Rough figures, taken from calculations and perturbed at random

Compound; Symmetry; System; Functional; Remark; Result
baddeleyite-type HfO2; -; defect pair of a Mg substitutional on Hf and a Mg substitutional on Hf; approximate HSE; Mg_Hf–Mg_Hf(-4) may not be converged; E_b (n-type limit, E_F = E_c, > 0 is attractive) -0.38 eV
AlN; -; defect pair of a Ca substitutional on Al and a Si substitutional on Al; approximate HSE; -; E_b (Ca_{Al} (q = -1) + Si_{Al} (q = +1) -> (Ca_{Al}-Si_{Al}) (q = 0), > 0 is attractive) 0 eV
Si2N2O; Cmc21; interstitial H next to interstitial H; approximate HSE; -; E_b (H_{i} (q = +1) + H_{i} (q = +1) -> (H_{i}-H_{i}) (q = +2), > 0 is attractive) -0.87 eV
GaN; -; defect pair of an Al substitutional on Ga and the N vacancy; approximate HSE; -; E_b (neutral pair from neutral constituents, > 0 is attractive) -0.41 eV
Si; -; defect pair of a substitutional In dopant and a substitutional Sn dopant; approximate HSE; -; E_b (In_{Si} (q = 0) + Sn_{Si} (q = 0) -> (In_{Si}-Sn_{Si}) (q = 0), > 0 is attractive) 0.02 eV
MgO; -; defect pair of a Li substitutional on Mg and the O vacancy; approximate HSE; -; E_b (neutral pair from neutral constituents, > 0 is attractive) 4.63 eV
monoclinic Ga2O3; -; defect pair of a C substitutional on O and a Ga interstitial; approximate HSE; "C_O–Ga_i(+7) may not be converged; C_O(+5) may not be converged"; E_b (Fermi level at the host's own trapped hole's level, > 0 is attractive) -2.79 eV
ordered Hf0.5Zr0.5O2; Pc; defect pair of a La substitutional on Zr and a Si substitutional on Hf, an ordered alloy; approximate HSE; the host may rearrange around La_Zr–Si_Hf(+1); E_b (La_{Zr} (q = 0) + Si_{Hf} (q = +1) -> (La_{Zr}-Si_{Hf}) (q = +1), > 0 is attractive) 1.09 eV
β-Si3N4; -; defect pair of a Si-on-N antisite and the N vacancy; approximate HSE; -; E_b (p-type limit, E_F = E_v, > 0 is attractive) -0.87 eV
rutile SnO2; P42/mnm; defect pair of an Al substitutional on Sn and a F substitutional on O; approximate HSE; -; E_b (Al_{Sn} (q = -1) + F_{O} (q = +1) -> (Al_{Sn}-F_{O}) (q = 0), > 0 is attractive) 0.4 eV
low quartz (SiO2); -; defect pair of the O vacancy and a H interstitial defect; approximate HSE; "v_O–H_i(+3) is lower with its parts further apart; v_O–H_i(+3) may not be converged"; E_b (V_{O} (q = +2) + H_{i} (q = +1) -> (V_{O}-H_{i}) (q = +3), > 0 is attractive) -1.92 eV
GaP; -; defect pair of a Cd substitutional on Ga and an O substitutional on P; approximate HSE; -; E_b (Cd_{Ga} (q = -1) + O_{P} (q = +1) -> (Cd_{Ga}-O_{P}) (q = 0), > 0 is attractive) 0.89 eV